## Zn2Ni6Ga in #12
ML-r²SCAN results
ωp: 4.4 eV